Machine-learned estimates follow: all values approximate what the named method would give, and none is a calculation or measurement. Some random noise has been added.

Turning to the defect in elemental silicon-I made by adding the Zn interstitial to the Sn4V cluster, the estimated HSE06 hybrid DFT trapping energy (energy released when the neutral cluster binds one more neutral interstitial) amounts to about 1.6 eV.
[estimated r2SCAN meta-GGA] The film-substrate work of separation (including relaxation, with the impurity remaining on the surface where it is more stable) for MoN(0001) (δ-MoN structure) coated with Sn(100), with an amount of H equivalent to 1.08 ML at the boundary (remark: not checked against measurements) is 0.3 J/m2.
The estimated r2SCAN meta-GGA segregation energy (best interface site versus semiconductor bulk, negative values favour pile-up) for interstitial Cl in the interfacial region of VGe2/SiGe(110) (remark: an idealized interface) is -2.0 eV.
The segregation energy for interstitial Pd located at the Ge(001)/MoSi2 boundary (remark: an idealized interface), according to estimated r2SCAN meta-GGA, is about -1.61 eV.
At the estimated r2SCAN meta-GGA level, the minimum segregation energy (interface minus semiconductor interior, at the most favourable site) for interstitial vanadium where CaAl2 (relaxed from COD 1010450) meets Si(001) (remark: an idealized interface) is about -0.52 eV.
For Ru(0001) in contact with MoO2(-101) (tugarinovite structure) across an interface containing 9.9 atoms/nm² of Zr (remark: this method has passed no lab check, and failed one on pairs that react), the work of adhesion (energy per area to part the interface into relaxed surfaces, leaving the impurity where the energy is lower) expected from estimated r2SCAN+rVV10 is about 4.0 J/m2.
At the estimated HSE06 hybrid DFT level, the E_bind (positive if bound) for neutral defects for a complex of an antimony dopant on an oxygen site and zirconium at an interstitial site in quartz-type GeO₂ is 1.2 eV.
When one Ru atom in an interstitial position at the plane of contact between TaSn2 and Si(001) (remark: an idealized interface) is treated with estimated r2SCAN meta-GGA, the dopant segregation energy is -2.2 eV.
For a system consisting of the arsenic–magnesium complex (AsGe–MgSi) in zinc-blende SiGe (an ordered alloy), the estimated HSE06 hybrid DFT pair binding energy (energy cost of separating the pair) for neutral defects is about 2.08 eV.
With the estimated HSE06 hybrid DFT functional, the pair binding energy (neutral pair from neutral constituents, isolated defects minus complex) for the Fe–W complex (Feᵢ–Wᵢ) in diamond (carbon) works out to about 4.2 eV.
For the C_O–P_Ge complex in tetragonal germanium(IV) oxide, the Eb (positive if bound) for neutral defects expected from estimated HSE06 hybrid DFT is 1.9 eV.
The interstitial binding energy (relative to the existing neutral cluster and a distant neutral interstitial, positive if bound) for the defect in diamond-cubic Ge (Fd-3m) made by adding interstitial Cu to the Sb2V complex, according to estimated HSE06 hybrid DFT, is 3.5 eV.
This section concerns an extra Hf atom between lattice sites held at a single Se4V defect in diamond cubic Si, whose neutral-interstitial binding energy in estimated HSE06 hybrid DFT is about 1.41 eV.
